Estimated by a model fitted to DFT

Migration of the Mg interstitial in 3C-carborundum (F-43m) (2+ charge state) was studied in ML-estimated DFT-r2SCAN, where its migration barrier equals 2.57 eV.